Estimates for ideal, clean interfaces

surrogate r2SCAN+rVV10 run on NaH (100)/monoclinic BiVO4 (010) interface finished: work of separation W_sep = 0.64 J m-2